Estimated by a model fitted to DFT

{"compound": "PtAl(100)/Fe3Al2Si4(010)", "method": "surrogate r2SCAN+rVV10", "interfacial work of separation [J/m^2]": 2.67}
{"compound": "Pd3Sn(111)/NaNO3(0001)", "method": "surrogate r2SCAN+rVV10", "remark": "this method failed a lab check: work of separation", "interfacial work of separation [J/m^2]": 0.44}
{"compound": "film of Pt(111) on zinc blende-type SiC(110)", "method": "surrogate r2SCAN+rVV10", "remark": "this method failed its lab check", "interfacial work of separation [J/m^2]": 4.16}
{"compound": "P-6m2 TaN(10-10) on Fm-3m PbF2(111)", "method": "surrogate r2SCAN+rVV10", "remark": "this method failed a lab check: work of separation", "interfacial work of separation [J/m^2]": 0.78}
{"compound": "TlBr(110)/MoO3(100)", "method": "surrogate r2SCAN+rVV10", "interfacial work of separation [J/m^2]": 0.23}
{"compound": "Ti5Si4(100)/Sn(100)", "method": "surrogate r2SCAN+rVV10", "interfacial work of separation [J/m^2]": 2.26}
{"compound": "Nb2O5(100)/Si2N2O(100)", "method": "surrogate r2SCAN+rVV10", "interfacial work of separation [J/m^2]": 2.98}
{"compound": "F-43m BP(110) on F-43m CdTe(100)", "method": "surrogate r2SCAN+rVV10", "interfacial work of separation [J/m^2]": 0.39}
{"compound": "InTe(100)/Zr3AlN(001)", "method": "surrogate r2SCAN+rVV10", "interfacial work of separation [J/m^2]": 2.2}
{"compound": "Imm2 Cu2GeTe3(101) on P21/m Pt6Si5(001)", "method": "surrogate r2SCAN+rVV10", "interfacial work of separation [J/m^2]": 2.01}
{"compound": "film of Mg(0001) on YF3(111)", "method": "surrogate r2SCAN+rVV10", "remark": "this method failed a lab check: a work of adhesion's change between two substrates", "interfacial work of separation [J/m^2]": 0.55}
{"compound": "Hf(0001) on LaAlO3(10−10) (rhombohedral perovskite structure)", "method": "surrogate r2SCAN+rVV10", "remark": "this method failed a lab check: a work of adhesion's change between two substrates", "interfacial work of separation [J/m^2]": 2.38}
{"compound": "Zr(10-10)/ScB2(0001)", "method": "surrogate r2SCAN+rVV10", "interfacial work of separation [J/m^2]": 7.76}
{"compound": "Pnma SrNbO3(010) on I-4 Cu2ZnSnSe4(100)", "method": "surrogate r2SCAN+rVV10", "remark": "this method failed a lab check: work of separation", "interfacial work of separation [J/m^2]": 1.42}
{"compound": "Hf3Te2(001)/CaO(100)", "method": "surrogate r2SCAN+rVV10", "remark": "this method failed a lab check: work of separation", "interfacial work of separation [J/m^2]": 0.37}
{"compound": "TiRe(110)/Cd(10-11)", "method": "surrogate r2SCAN+rVV10", "interfacial work of separation [J/m^2]": 2.86}
{"compound": "Ni2B(211)/TiO2(110) (P4_2/mnm)", "method": "surrogate r2SCAN+rVV10", "remark": "this method failed a lab check: work of separation", "interfacial work of separation [J/m^2]": 1.2}
{"compound": "RhSi(100)/BaNb4O6(001)", "method": "surrogate r2SCAN+rVV10", "interfacial work of separation [J/m^2]": 1.37}
{"compound": "Li3Sb(111)/CeO2(111)", "method": "surrogate r2SCAN+rVV10", "interfacial work of separation [J/m^2]": 1.32}
{"compound": "hexagonal La(0001)/PdSi(011)", "method": "surrogate r2SCAN+rVV10", "interfacial work of separation [J/m^2]": 2.91}
{"compound": "Ta2N(0001)/CoSi(111)", "method": "surrogate r2SCAN+rVV10", "interfacial work of separation [J/m^2]": 5.34}
{"compound": "CaTi2O4(010)/cubic GaN(110)", "method": "surrogate r2SCAN+rVV10", "remark": "this method failed a lab check: work of separation", "interfacial work of separation [J/m^2]": 2.19}
{"compound": "Ru(0001)/Pb(111)", "method": "surrogate r2SCAN+rVV10", "interfacial work of separation [J/m^2]": 2.54}
{"compound": "GeSe(100)/Sr3As4(010)", "method": "surrogate r2SCAN+rVV10", "interfacial work of separation [J/m^2]": 0.51}